Properties predicted by machine learning for known or invented materials.

Q: What does ML-r²SCAN+rVV10 give for BaZrSe3 (barium zirconium selenide) (space group #20)?
A: The ωp is 0.3 eV.

Task: estimate the ML-DFT (r2SCAN) result for Ir4Ge3 (space group #4).
Answer: ωp 2.3 eV

Task: estimate the ML-DFT (r2SCAN) result for SmPt4In (space group F-43m).
Answer: ωp 3.6 eV

Q: What does ML-DFT (r2SCAN) give for Sr2Ni3AuSb4 (space group #115)?
A: The ωp is 3.9 eV.

Q: What does ML-DFT (r2SCAN) give for In6PdP2Te3 (space group #12)?
A: The ωp is 3.3 eV.

Task: estimate the ML-DFT (r2SCAN) result for CuCoS4 (space group #14).
Answer: ωp 2.6 eV

Q: What does ML-DFT (r2SCAN) give for TaPd2Si2 (space group #70)?
A: The ωp is 3.1 eV.

Q: What does ML-DFT (r2SCAN) give for BaIr4Nb6 (space group I-42m)?
A: The ωp is 2.7 eV.

Task: estimate the ML-DFT (r2SCAN) result for MgPd6In8 (space group #148).
Answer: ωp 5.2 eV

Q: What does ML-DFT (r2SCAN) give for Sc3NbCu5Pt3 (space group #64)?
A: The ωp is 3.1 eV.

Task: estimate the ML-DFT (r2SCAN) result for MgZn3GaIrRh (space group #216).
Answer: ωp 5.4 eV

Task: estimate the ML-DFT (r2SCAN) result for RhPd4 (space group #166).
Answer: ωp 6.5 eV

Task: estimate the ML-DFT (r2SCAN) result for NbCoRuZn (space group #216).
Answer: ωp 1.9 eV

Q: What does ML-DFT (r2SCAN) give for La4Ni2N (space group #12)?
A: The ωp is 2.6 eV.

Task: estimate the ML-DFT (r2SCAN) result for La2MnCo12As4P7 (space group #166).
Answer: ωp 2.5 eV

Task: estimate the ML-DFT (r2SCAN) result for MnFe11Ir3Pd37 (space group #51).
Answer: ωp 3.6 eV

Task: estimate the ML-r²SCAN+rVV10 result for Sr2Ir (space group #225).
Answer: ωp 3.6 eV

Q: What does ML-DFT (r2SCAN) give for Sr2GaIn6 (space group #164)?
A: The ωp is 4.8 eV.

Task: estimate the ML-DFT (r2SCAN) result for Nb6ZnSn3Pt3 (space group #44).
Answer: ωp 2.8 eV

Q: What does ML-DFT (r2SCAN) give for RaMg7Al24Sb8 (space group Cccm)?
A: The ωp is 3.2 eV.

Task: estimate the ML-DFT (r2SCAN) result for Ti4FeIn (space group #59).
Answer: ωp 2.1 eV

Q: What does ML-DFT (r2SCAN) give for ScMn (space group #62)?
A: The ωp is 1.9 eV.

Task: estimate the ML-DFT (r2SCAN) result for Sr3AlSn2 (space group #62).
Answer: ωp 1.4 eV

Q: What does ML-DFT (r2SCAN) give for NbRuRhGe (space group #166)?
A: The ωp is 1.9 eV.

Q: What does ML-DFT (r2SCAN) give for LaTi2Ga (space group #63)?
A: The ωp is 2.0 eV.

Q: What does ML-DFT (r2SCAN) give for ZrRh2Si2 (space group #139)?
A: The ωp is 4.7 eV.

Q: What does ML-DFT (r2SCAN) give for Sr3ZnSn3Sb2Pt4Rh2 (space group #71)?
A: The ωp is 3.4 eV.

Q: What does ML-DFT (r2SCAN) give for Ti20Ni9Pt6 (space group #156)?
A: The ωp is 1.4 eV.

Q: What does ML-DFT (r2SCAN) give for Cu2AuGaSe4 (space group #160)?
A: The ωp is 2.6 eV.

Task: estimate the ML-DFT (r2SCAN) result for Er2Mn24Si5H (space group #191).
Answer: ωp 1.4 eV

Task: estimate the ML-DFT (r2SCAN) result for Zr2IrGe2 (space group #12).
Answer: ωp 2.8 eV

Task: estimate the ML-DFT (r2SCAN) result for Y3Mg7Si4Ge3Pt7 (space group #166).
Answer: ωp 3.5 eV